Within ML-r2SCAN+D3, amorphous Sb25Si16Te43Se16 (remark: a learned potential made the glass) is found to have an energy of formation of -0.06 eV atom⁻¹.
Within ML-HSE06, MgMnSiO4 (Imma) is found to have a formation enthalpy of -2.58 eV atom⁻¹.
the TlGd$_3$S$_6$(110) surface (Cmc2$_1$, No. 36) was studied in ML-r²SCAN, where its IP equals 5.68 eV.
Within ML-r²SCAN, the Nb$_2$RhOsP$_2$(101) surface (I-42d, No. 122) is found to have an electron work function of 4.36 eV.